Surrogate-model predictions for known or invented materials (not calculations)

lanthanum bismuth sulfide (LaBiS3) (P21/m) was studied in ML-r2SCAN and r2SCAN+rVV10, where its ε(0) equals 37.7.